Machine-learning estimates, not calculations

hexagonal La<sub>2</sub>O<sub>3</sub> in P-3m1, lutetium diffusing interstitially, 3+ charge state by estimated r2SCAN meta-GGA => migration barrier 1.65 eV
HfZrO4 in Pc, Cr migration by the interstitial mechanism, ordered ferroelectric, charge +4 by surrogate r2SCAN meta-GGA => migration barrier 2.33 eV
diamond-cubic Si in Fd-3m, palladium diffusing interstitially, 1+ charge state by ML-r2SCAN meta-GGA => migration barrier 0.25 eV
diamond-cubic C in Fd-3m, vacancy-mediated scandium diffusion on the carbon sublattice, 2- charge state by surrogate r2SCAN meta-GGA => migration barrier 7.33 eV
β-Ga<sub>2</sub>O<sub>3</sub> in C2/m, palladium diffusing interstitially, neutral charge state by estimated r2SCAN meta-GGA => migration barrier 0.4 eV
4H-SiC in P6<sub>3</sub>mc, nickel diffusing interstitially, 2+ charge state by ML-r2SCAN meta-GGA => migration barrier 2.32 eV
monoclinic HfO<sub>2</sub> in P2<sub>1</sub>/c, lutetium diffusing interstitially, 1+ charge state by ML-predicted r2SCAN meta-GGA => migration barrier 2.48 eV
wurtzite BeO in P6<sub>3</sub>mc, rhenium diffusing interstitially, neutral charge state by ML-predicted r2SCAN meta-GGA => migration barrier 1.33 eV